# A fitted model's guesses for real and hypothetical materials (not first-principles results)

## a-Al<sub>0.95</sub>Nb<sub>0.05</sub>O<sub>1.55</sub>
ML-DFT (r2SCAN) results
remark: a learned potential made the glass
dielectric constant κ (static): 9.2

## amorphous Hf78P13Al9 oxynitride with 41% N
ML-DFT (r2SCAN) results
remark: a learned potential made the glass
dielectric constant κ (static): 19.9

## amorphous Sb30S54Te16
ML-DFT (r2SCAN) results
remark: a learned potential made the glass
dielectric constant κ (static): 24.1

## a-Hf<sub>0.25</sub>Sn<sub>0.04</sub>Se<sub>0.32</sub>S<sub>0.39</sub>
ML-DFT (r2SCAN) results
remark: a learned potential made the glass
dielectric constant κ (static): 16.4